Estimates, from a fitted model

Columns: ML-estimated electron work function [eV]; ML-estimated ΔH_f [eV/atom]; ML-estimated bulk modulus [gigapascals]
ordered Cs0.5Na0.5Br, 3.72 -1.98 16
Fe0.99Ni0.01As, 4.85 -0.24 120
Be2Br, 4.38 -0.57 40
SnBi1.73Sb0.27Te4, 5.09 -0.25 34
GeSb2S4, 5.36 -0.31 27
Cr5Ge2, 4.41 -0.13 130
GdCoO3, 5.16 -2.59 180
CsK6Te3I18Br, 4.91 -0.88 13
La2Ge2PbS7, 4.74 -1.30 47
Gd0.02Nd0.98, 3.15 -0.04 33
Bi2Pd3Se9, 5.19 -0.32 34
Bi3P2O10, 5.13 -1.97 90
CrSe2, 5.17 -0.63 43
TlBi0.28Sb0.72Te2, 4.77 -0.23 36
InS2, 4.78 -0.58 52
Ho2B5W2, 3.63 -0.58 210